Estimated by a model fitted to DFT

crystal  space group  system  functional  remark  result
monoclinic HfO2  -  nearest-neighbor pair of the hafnium vacancy and boron at a hafnium site  ML-HSE06  shallow levels aren't counted  -1/-3 transition level relative to the CBM (downward) 3.65 eV
monoclinic ZrO2  -  F_i-Na_i complex  surrogate HSE06  shallow levels aren't counted  +1/0 transition level relative to the CBM (downward) 4.1 eV
fluorite CaF2  -  Ta on Ca's site next to interstitial Li  ML-HSE06  shallow levels aren't counted  energy of the +4/+3 transition below the conduction band bottom 5.54 eV
hexagonal GaN  -  Si_Ga-W_Ga complex  ML-HSE06  shallow levels aren't counted  charge transition level (+2/+1) below the conduction band minimum 0.75 eV
germanium  -  Ga_Ge-Ni_i pair  estimated HSE06  shallow levels aren't counted  transition level below conduction band (0/-1) 0.47 eV
Hf0.5Zr0.5O2 in hafnia's polar orthorhombic form, with Hf and Zr in alternate (001) planes  -  extra, interstitial Na atom beside Sr replacing a Hf atom  ML-estimated HSE06  shallow levels aren't counted  transition level below conduction band (+1/-1) 4.49 eV
2H-MoS2  P63/mmc  In_Mo-Sb_Mo complex  ML-predicted HSE06  shallow levels aren't counted  ε(-2/-3) measured down from the conduction band edge 0.62 eV
rhombohedral LaAlO3  R-3c  first-neighbour pair formed by Ag at a site normally held by Al and Ba occupying one La site  surrogate HSE06  shallow levels aren't counted  transition level below conduction band (-2/-3) 3.68 eV